{"compound": "amorphous S52Sc48 oxynitride with 17% N", "method": "ML-r2SCAN meta-GGA", "remark": "a learned potential made the glass", "predicted electronic gap counting tail states [eV]": 3.17}
{"compound": "a-AlSiOxNy (Al:Si = 50:50, O:N = 70:30)", "method": "ML-HSE06 hybrid DFT", "remark": "a learned potential made the glass", "predicted electronic gap counting tail states [eV]": 4.45}
{"compound": "a-SiTaAlOxNy (Si:Ta:Al = 79:17:4, O:N = 83:17)", "method": "ML-HSE06 hybrid DFT", "remark": "a learned potential made the glass", "predicted electronic gap counting tail states [eV]": 3.75}
{"compound": "amorphous Ge22Si13Ga5Se49Te11", "method": "ML-HSE06 hybrid DFT", "remark": "a learned potential made the glass", "predicted bandgap without tail states [eV]": 2.09}
{"compound": "a-As19Ge8Se45Te28", "method": "ML-r²SCAN+D3", "remark": "a learned potential made the glass", "predicted bandgap without tail states [eV]": 1.36}
{"compound": "a-SiSrOxNy (Si:Sr = 83:17, O:N = 72:28)", "method": "ML-r2SCAN meta-GGA", "remark": "a learned potential made the glass", "predicted electronic gap counting tail states [eV]": 3.49}
{"compound": "amorphous Ge22Ga11S33Te34", "method": "ML-r²SCAN+D3", "remark": "a learned potential made the glass", "predicted bandgap without tail states [eV]": 1.26}
{"compound": "amorphous Si81Sc19 oxide", "method": "ML-r2SCAN meta-GGA", "remark": "a learned potential made the glass", "predicted electronic gap counting tail states [eV]": 4.50}